Machine-learning estimates, not calculations

Al(111) on N-ended Ta2N(−12−11) (ε-Fe2N structure) | ML-r²SCAN+rVV10 (remark: this method has passed no lab check, and failed one on pairs that react) | interface separation energy: 2.61 J/m2
YRh<sub>2</sub> (111)/Nb<sub>6</sub>C<sub>5</sub> (11-1) stack | ML-r²SCAN+rVV10 | work of separation per unit area: 3.37 J/m2